Calculated results with some random noise added

monoclinic HfO2 (space group P21/c), Si on Hf's site next to interstitial O | approximate HSE06 (remark: some electrons of Si_Hf–O_i(-4) may be the host's own; Si_Hf–O_i(-4) may not be converged; some electrons of Si_Hf(-2) may be the host's own) | binding energy (positive if they attract) (Si_Hf(-2) + O_i(-2) → Si_Hf–O_i(-4)) 0 eV
wurtzite AlN (space group P63mc), Zn on Al's site next to Zn on Al's site | approximate HSE06 | binding energy (positive if they attract) (Zn_Al(0) + Zn_Al(0) → Zn_Al–Zn_Al(0)) -0.06 eV
cuprite (copper(I) oxide), complex of an O monovacancy and a substitutional N impurity at the O site | approximate HSE06 | binding energy (positive if they attract) (between neutral defects) 0.26 eV
wurtzite gallium(III) nitride (space group No. 186), complex of a N monovacancy and a substitutional Li impurity at the Ga site | approximate HSE06 | binding energy (positive if they attract) (Li_Ga(-2) + v_N(+1) → Li_Ga–v_N(-1)) 2 eV